Approximate values from a learned model for known or invented materials (not first-principles results).

When a CoSi(100)/PrMg2(100) junction, lattice match 2 is calculated with ML-r2SCAN+rVV10 (remark: this method failed a lab check), the work of separation per unit area is 2.64 J/m².
When the (01-11) facet of trigonal CaBa2H6 (P-3m1, #164) (from the bulk band edges) is calculated with ML-HSE06, the valence band maximum below the vacuum level is 4.93 eV.
We ran ML-r2SCAN+rVV10 on monoclinic DyBi2Rb3S6 (C2/m, #12) and found that its electron band mass is 0.54 m₀.
When the (041) facet of monoclinic Ga3CuO6 (C2/m, #12) is calculated with ML-RPBE, the CH3 adsorption energy (RPBE) is -0.25 eV.
We ran ML-HSE06 on a learned potential's paths on V_Sr migration in orthorhombic Gd2SrO4 (Cmcm, #63) (ion charge: 2, path: the easiest) and found that its migration barrier is 1.11 eV.
We ran ML-HSE06 on the Si_In defect in cubic InP (F-43m, #216) (remark: further charges may be stable) and found that its (0/+) donor level above the valence band is 1.42 eV.
When monoclinic Rh3Cs2Se6 (C2/m, #12) is calculated with ML-r2SCAN, the intrinsic resistivity at 300 K is 270 μΩ·cm.
We ran ML-r2SCAN with hybrid band edges on single-layer MoS2 covered by amorphous Sc0.8Hf0.2O1.6 (remark: a learned potential made the glass; this method failed a lab check) and found that its conduction-band offset ΔE_c (Sc0.8Hf0.2O1.6 relative to MoS2) is 2.72 eV.